# Neural-network predictions for known or invented materials

## a-Ge5As20Sb27S48
an ML model of a learned potential results
mass density: 3.94 g cm⁻³